Learned estimates of DFT results for possibly hypothetical materials.

Task: estimate the ML-r²SCAN+rVV10 result for Pm-3m LaMg(100) on Cmce Bi2TeO6(110) (remark: this method failed a lab check).
Answer: work of separation (WoS) 5.39 J m-2

Q: What does ML-r²SCAN+rVV10 give for the F-43m YPtSb (100)/Fm-3m Ac (100) interface (remark: this method failed a lab check)?
A: The work of separation (WoS) is 2.11 J m-2.